All results below come from a machine-learned surrogate that estimates what the named method would give; none is a calculation or measurement. Some random noise has been added.

In this work, the impurity-modified work of separation for Al(111)/HfO2(101) (tetragonal zirconia structure) with carbon at 13.4 atoms per nm² between film and substrate (remark: this method failed a lab check: a work of adhesion's change between two substrates) at the ML-predicted r2SCAN+rVV10 level is 1.77 J/m2.
For the work of separation (relaxed, with the impurity staying on whichever surface gives the lower energy) for the Sn(100)/ZrN(001) (rock salt type) junction incorporating fluorine impurities at 9.5e14 cm⁻² (remark: not checked against measurements), the ML-predicted r²SCAN value is 0.3 J/m2.
The entry for the Nb(110)-on-TiAl-ended Ti3AlC(111) (antiperovskite type) interface carrying fluorine at 0.96 monolayer coverage (remark: not checked against measurements) records the ML-predicted r²SCAN relaxed work of adhesion as about 0.4 J/m2.
The short answer is that the ML-predicted r2SCAN+rVV10 relaxed film-substrate work of separation for CoAl(110)/ZrO2(-111) (baddeleyite structure) with 12.8 aluminum atoms per square nanometre between film and substrate (remark: this method failed a lab check: a work of adhesion's change between two substrates) is 1.09 J/m2.
Our ML-predicted r²SCAN estimate of the relaxed separation work for the Ta(110)-on-NaCl(001) (rock salt type) interface carrying manganese at 5.8 atoms per nm² (remark: not checked against measurements) is about 0.5 J/m2.
Q: What is the ML-predicted r2SCAN+rVV10 relaxed adhesion energy (work per area to split the interface, minimized over which surface keeps the impurity) for an interface holding 0.19 ML of boron between W(110) and PtCoO2(11-20) (delafossite type) (remark: this method has passed no lab check, and failed one on pairs that react)? A: 4.16 J/m2.
The ML-predicted r²SCAN prediction for the relaxed work of separation (cost per unit area of detaching the film, with the impurity on the more favourable face) of a layer of Ru(0001) on a substrate of SrO(001) (rock salt type) with 10.8 atoms/nm² of fluorine sandwiched between them (remark: not checked against measurements) is about 1.19 J/m2.
For SiO2(101) (α-cristobalite structure) coated with Cu(111), with 1.2e15 atoms/cm² of oxygen at the boundary (remark: this method failed a lab check: a work of adhesion's change between two substrates), the ML-predicted r2SCAN+rVV10 relaxed work of separation is 0.4 J/m2.
The film-substrate work of separation (including relaxation, with the impurity remaining on the surface where it is more stable) for the Ru(0001)/Nb2O5(111) (B-type pentoxide type) boundary decorated with zirconium at a coverage of 0.50 ML (remark: not checked against measurements), according to ML-predicted r²SCAN, is 3.1 J/m2.
At the ML-predicted r2SCAN+rVV10 level, the work of separation (relaxed separated slabs minus the joined interface, per unit area, with the impurity on its preferred side) for Sn(100) on SnO2(101) (rutile type) with sulfur at a coverage of 0.92 ML where the two meet (remark: this method failed a lab check: a work of adhesion's change between two substrates) is 0.7 J/m2.
For reference, the ML-predicted r2SCAN+rVV10 film-substrate work of separation (including relaxation, with the impurity remaining on the surface where it is more stable) for Sn(100) deposited over 6.8 chlorine atoms per square nanometre on LaOBr(001) (matlockite type) (remark: this method failed a lab check: a work of adhesion's change between two substrates) is 0.33 J/m2.
For reference, the ML-predicted r2SCAN+rVV10 work of separation (relaxed separated slabs minus the joined interface, per unit area, with the impurity on its preferred side) for YVO4(100) (zircon type) covered first with boron at 0.58 monolayer coverage and then with Ir(001) (remark: this method failed a lab check: a work of adhesion's change between two substrates) is 1.0 J/m2.
Applied to Al-ended AlB2(0001) (aluminium diboride type) covered first with chlorine at 12.9 atoms per nm² and then with In(101) (remark: this method has passed no lab check, and failed one on pairs that react), ML-predicted r2SCAN+rVV10 gives the work of separation as 0.46 J/m2.
Question: For the Co(0001)-on-VB(111) (CrB type) interface carrying nitrogen at a coverage of 1/4 ML (remark: this method has passed no lab check, and failed one on pairs that react), what is the relaxed separation work (lower of the values for leaving the impurity on the film or on the substrate) in ML-predicted r2SCAN+rVV10? Answer: 3.4 J/m2.
Within the ML-predicted r²SCAN approximation, the work of separation (relaxed, with the impurity staying on whichever surface gives the lower energy) for an interface holding 1/2 ML of fluorine between W(110) and NaF(001) (rock salt type) (remark: not checked against measurements) takes the value 0.3 J/m2.
Within ML-predicted r²SCAN, the relaxed separation work (lower of the values for leaving the impurity on the film or on the substrate) for the Pt(111)/ZrO2(210) (polar orthorhombic hafnia structure) interface with 8.6e14 atoms/cm² of nitrogen (remark: not checked against measurements) comes to 0.1 J/m2.
The predicted work of separation for TiN(110) (rock salt type) covered first with chlorine at an areal density of 6.2 nm^-2 and then with K(110) (remark: not checked against measurements), using ML-predicted r²SCAN, is 0.87 J/m2.
Note on N-ended TaN(11-21) (ε-TaN structure) coated with NiAl(110), with 1/2 ML of boron at the boundary (remark: not checked against measurements): relaxed work of adhesion with ML-predicted r²SCAN is about 3.3 J/m2.
